# Machine-learning estimates (not simulated directly)

crystal; symmetry; system; theory; result
CuPS2; C2/c; -; ML-DFT-r2SCAN; κ_L (avg., isotopically pure, 300 K, r2SCAN-BTE) 2.53 W/mK
Ba2FeRuO6; Fm-3m; 300 K; ML-r2SCAN+U; κ_L (isotopically pure) 6.3 W/mK
RbSrAsO3; P213; temperature: 300; ML-DFT-r2SCAN; κ_L (avg., isotopically pure, 300 K, r2SCAN-BTE) 0.72 W/mK
HgSbF7; Pnma; 300 K; ML-DFT-r2SCAN; κ_L (isotopically pure) 0.73 W/mK
Rb2KBiO3; Pnma; -; ML-DFT-r2SCAN; κ_L (avg., isotopically pure, 300 K, r2SCAN-BTE) 0.81 W/mK
In(TeO3)Br; P21/c; -; ML-r2SCAN+rVV10; κ_L (avg., isotopically pure, 300 K, r2SCAN-BTE) 3.07 W/mK
MgNb2Tl6Cd4Te13; Cmcm; at 300 K; ML-r2SCAN+rVV10; κ_L (isotopically pure) 0.259 W/mK
GaAsSeS3; P1; at 300 K; ML-DFT-r2SCAN; κ_L (isotopically pure) 4.2 W/mK
NiCoAlO4; P4122; at 300 K; ML-r2SCAN+U; κ_L (isotopically pure) 48 W/mK
La2Si2O7; C2/m; -; ML-DFT-r2SCAN; κ_L (avg., isotopically pure, 300 K, r2SCAN-BTE) 4.2 W/mK
BaCaMgSbP; Cmc21; 300 K; ML-r2SCAN+rVV10; κ_L (isotopically pure) 2.57 W/mK
Mo2USe3I; P-1; -; ML-r2SCAN+rVV10; κ_L (avg., isotopically pure, 300 K, r2SCAN-BTE) 2.29 W/mK
BaMgBeTe3; Cmcm; at 300 K; ML-DFT-r2SCAN; κ_L (isotopically pure) 1.18 W/mK
KHgBr2F2; P-1; at 300 K; ML-DFT-r2SCAN; κ_L (isotopically pure) 0.53 W/mK
SrAl4O7; C2/c; at 300 K; ML-DFT-r2SCAN; κ_L (isotopically pure) 8.3 W/mK
Mg4ZnTe5; R3m; -; ML-DFT-r2SCAN; κ_L (avg., isotopically pure, 300 K, r2SCAN-BTE) 10.3 W/mK
Sr3MgSe4; Pmm2; 300 K; ML-r2SCAN+rVV10; κ_L (isotopically pure) 3.21 W/mK
Li3TlGa2O6; Pmc21; 300 K; ML-r2SCAN+U; κ_L (isotopically pure) 5.5 W/mK
C10H10N2O2S; Cc; at 300 K; ML-DFT-r2SCAN; κ_L (isotopically pure) 1.33 W/mK
Mg2Cd3Te5; I-4m2; -; ML-r2SCAN+rVV10; κ_L (avg., isotopically pure, 300 K, r2SCAN-BTE) 3.9 W/mK
CoMnSc2O6; P21/c; at 300 K; ML-r2SCAN+U; κ_L (isotopically pure) 4.1 W/mK
Cs4Sb4Se9S3; P21; temperature: 300; ML-r2SCAN+rVV10; κ_L (avg., isotopically pure, 300 K, r2SCAN-BTE) 0.288 W/mK
NiFeO(PO4); Pnma; 300 K; ML-r2SCAN+U; κ_L (isotopically pure) 5.0 W/mK
CaY2OTe3; Imm2; -; ML-DFT-r2SCAN; κ_L (avg., isotopically pure, 300 K, r2SCAN-BTE) 2.08 W/mK